Machine-learning estimates, not calculations

Task: estimate the surrogate r2SCAN+rVV10 result for the cubic PtAl(111)/monoclinic BeP2(11-1) interface (remark: this method failed a lab check: work of separation).
Answer: interface separation energy 2.15 J/m²

Task: estimate the surrogate r2SCAN+rVV10 result for I-42d ZnSiAs2(110) on F-43m GaP(110).
Answer: interface separation energy 1.93 J/m²

Task: estimate the surrogate r2SCAN+rVV10 result for the rhombohedral Ti2O3(11-20)/tetragonal CuAu(101) interface.
Answer: interface separation energy 1.75 J/m²

Q: What does surrogate r2SCAN+rVV10 give for the CsCl-type YbIn(110)/L12 HfIr3(111) interface?
A: The interface separation energy is 3.15 J/m².